Surrogate-model predictions

Task: estimate the ML-HSE06 result for a hafnium monovacancy complexed with a substitutional lithium impurity at the hafnium site in ferroelectric orthorhombic hafnia.
Answer: binding energy of the complex for Li$_{Hf}$[0] + V$_{Hf}$[0] → (Li$_{Hf}$–V$_{Hf}$)[0] (positive means attraction) 1.51 eV

Q: What does ML-estimated HSE06 give for interstitial lithium complexed with a substitutional titanium impurity at the silicon site in 4H-silicon carbide (space group P6$_{3}$mc, No. 186)?
A: The binding energy of the complex for Ti$_{Si}$[-] + Li$_{i}$[+] → (Ti$_{Si}$–Li$_{i}$)[0] (positive means attraction) is 1.14 eV.

Q: What does surrogate HSE06 give for interstitial vanadium complexed with interstitial cobalt in diamond cubic silicon (space group Fd-3m, No. 227) (remark: shallow levels aren't counted)?
A: The transition level ε(2+/+) measured from the VBM is 0.45 eV.

Q: What does ML-predicted HSE06 give for a substitutional tungsten impurity at the gallium site complexed with a substitutional silicon impurity at the gallium site in monoclinic gallium(III) oxide?
A: The binding energy of the complex for neutral pair from neutral constituents (positive means attraction) is -0.04 eV.

Task: estimate the surrogate HSE06 result for interstitial lithium complexed with the gallium self-interstitial in α-gallium nitride.
Answer: binding energy of the complex for Ga$_{i}$[+] + Li$_{i}$[+] + 2 e⁻ → (Ga$_{i}$–Li$_{i}$)[0] (positive means attraction) 0.39 eV

Q: What does surrogate HSE06 give for Hf on Al's site next to Mn on Al's site in wurtzite AlN (space group P63mc) (remark: shallow levels aren't counted)?
A: The transition level ε(+/0) measured from the VBM is 1.75 eV.

Q: What does ML-estimated HSE06 give for a silicon monovacancy complexed with a substitutional yttrium impurity at the silicon site in low quartz (silica) (remark: shallow levels aren't counted)?
A: The transition level ε(2-/3-) measured from the VBM is 6.2 eV.

Q: What does surrogate r²SCAN give for chromium interstitial migration in boron nitride (space group P6$_{3}$/mmc, No. 194) (hexagonal, +1 charge state)?
A: The migration barrier is 0.35 eV.

Task: estimate the ML-estimated HSE06 result for interstitial hydrogen complexed with a substitutional manganese impurity at the aluminum site in theta-aluminum oxide (remark: shallow levels aren't counted).
Answer: transition level ε(2+/+) measured from the VBM 1.08 eV

Q: What does ML-predicted HSE06 give for a selenium monovacancy complexed with a substitutional rhenium impurity at the zinc site in zinc-blende ZnSe (remark: shallow levels aren't counted)?
A: The transition level ε(0/-) measured from the VBM is 1.91 eV.

Task: estimate the ML-predicted HSE06 result for C on S's site next to Lu on Mo's site in 2H-MoS2 (space group P63/mmc).
Answer: binding energy of the complex for C$_{S}$[-] + Lu$_{Mo}$[-] → (C$_{S}$–Lu$_{Mo}$)[2-] (positive means attraction) -0.35 eV

Task: estimate the surrogate HSE06 result for interstitial carbon complexed with a substitutional silver impurity at the titanium site in rutile titanium dioxide (space group P4$_{2}$/mnm, No. 136) (remark: shallow levels aren't counted).
Answer: transition level ε(-/2-) measured from the VBM 2.52 eV

Task: estimate the ML-HSE06 result for a substitutional silicon impurity at the arsenic site complexed with a substitutional fluorine impurity at the arsenic site in zinc-blende gallium arsenide (space group F-43m, No. 216) (remark: shallow levels aren't counted).
Answer: transition level ε(+/-) measured down from the CBM 0.39 eV

Task: estimate the ML-HSE06 result for titanium on a lattice site complexed with arsenic on a lattice site in diamond-cubic germanium (space group Fd-3m, No. 227).
Answer: binding energy of the complex for As$_{Ge}$[+] + Ti$_{Ge}$[0] → (As$_{Ge}$–Ti$_{Ge}$)[+] (positive means attraction) 0.22 eV

Q: What does ML-HSE06 give for interstitial copper complexed with a substitutional rhenium impurity at the zirconium site in baddeleyite (zirconium dioxide)?
A: The binding energy of the complex for Re$_{Zr}$[+] + Cu$_{i}$[+] → (Re$_{Zr}$–Cu$_{i}$)[2+] (positive means attraction) is 0.27 eV.

Q: What does ML-estimated HSE06 give for B on Zn's site next to interstitial Cl in zinc-blende ZnS (space group F-43m)?
A: The binding energy of the complex for B$_{Zn}$[+] + Cl$_{i}$[-] → (B$_{Zn}$–Cl$_{i}$)[0] (positive means attraction) is 1.04 eV.

Task: estimate the ML-HSE06 result for a substitutional lanthanum impurity at the tin site complexed with a substitutional barium impurity at the tin site in rutile tin dioxide (space group P4$_{2}$/mnm, No. 136) (remark: shallow levels aren't counted).
Answer: transition level ε(-/2-) measured from the VBM 1.67 eV

Task: estimate the ML-predicted HSE06 result for a substitutional yttrium impurity at the calcium site complexed with a substitutional silicon impurity at the calcium site in cubic calcium fluoride (remark: shallow levels aren't counted).
Answer: transition level ε(3+/+) measured from the VBM 6.15 eV

Task: estimate the surrogate r²SCAN result for chromium interstitial migration in beryllium oxide (space group P6$_{3}$mc, No. 186) (wurtzite, +1 charge state).
Answer: migration barrier 1.74 eV

Task: estimate the estimated r²SCAN result for hafnium interstitial migration in zinc telluride (space group F-43m, No. 216) (zinc-blende, +4 charge state).
Answer: migration barrier 1.61 eV

Q: What does ML-HSE06 give for Si on O's site next to Ta on Zn's site in wurtzite ZnO (space group P63mc)?
A: The binding energy of the complex for Si$_{O}$[0] + Ta$_{Zn}$[+] → (Si$_{O}$–Ta$_{Zn}$)[+] (positive means attraction) is 0.7 eV.